## zinc silicon phosphide [I4̄2d], Zn–Si antisite pair, charge: 0
ML-r²SCAN results
formation energy of a close antisite pair: 1.24 eV

## CsOH [Pnma], Cs and H on each other's sites, charge: 0
ML-r²SCAN results
formation energy of a close antisite pair: 3.16 eV